These calculated values have been blurred a little, so none is exact.

We report the approximate HSE06 hybrid DFT binding energy E_b (energy released on pairing) for neutral pair from neutral constituents for B on Ga's site next to Cu on Ga's site in zinc-blende GaAs (F-43m) as 0.40 eV.
For the GB segregation energy E_seg per defect for a Σ3 (110) twist grain boundary in Cu with a vacancy at the loose site, the approximate r²SCAN (VASP, on a learned potential's structure, grain ang: 13.5, mesh ang: 32, relaxed ang: 10) value is -0.32 eV.
In the case of the V_O-W_Hf complex in monoclinic HfO2, the binding energy E_b (energy released on pairing) for neutral pair from neutral constituents from approximate HSE06 hybrid DFT is about 0.80 eV.
For the migration barrier ΔE_m in all three dimensions (upper limit) for Ru migration by the interstitial mechanism in HfO2 (P21/c, monoclinic, charge +1, unpaired electrons: 1), the approximate r2SCAN meta-GGA value is about 3.8 eV.
Question: For Sn substituting for Si in plane 4 (site 8, 4 Si neighbors) at the a-Ti0.50Si0.50/Si interface, wide sample 9, what is the segregation energy E_seg from the bulk in approximate r²SCAN (VASP, relaxed)? Answer: 0.0 eV.
Estimated energy change on moving the impurity from the main interface site to a substitutional site in the second atomic layer of Si for boron occupying the silicon site at the interface of GaP grown on (001)-oriented silicon (1.69×10¹⁴ atoms/cm²) (approximate r2SCAN meta-GGA): about 0.0 eV.
Approximate HSE06 hybrid DFT puts the migration energy along [0 0 1] for Hf diffusing interstitially in tetragonal ZrSiO4 (I41/amd, zircon-type, net charge +4) at about 1.47 eV.
The approximate HSE06 hybrid DFT binding energy E_b (energy released on pairing) for E_F at midgap for Mg on Si's site next to interstitial O in 4H-SiC (P63mc) is about 1.04 eV.
For zinc occupying the germanium site at the interface of GaAs grown on (110)-oriented germanium (1.46×10¹⁴ atoms/cm²), approximate r2SCAN meta-GGA gives the energy of segregation from the germanium interior to the interface as about -0.16 eV.
Approximate r2SCAN meta-GGA predicts the bulk-to-interface segregation energy ΔE_seg (Si0.5Ge0.5 bulk reference) for Pb_Ge or Pb_Si at the Si0.5Ge0.5/Si(001) interface (1.69×10¹⁴ atoms/cm²) (remark: the alloy is an ordered stand-in) to be about -0.07 eV.
The predicted free energy of solute segregation to grain boundaries for the Ir host with Sn solute at T = 800 K, using approximate r2SCAN meta-GGA, is -0.74 eV.
Method: approximate HSE06 hybrid DFT; property: substitutional impurity energy on the gallium site in the bulk region of GaN, referenced to the principal interface site; structure: interfacial Be occupying Al or Ga lattice sites in the Al0.25Ga0.75N/GaN(0001) heterostructure (2.85×10¹⁴ atoms/cm²); value: about 0.02 eV.
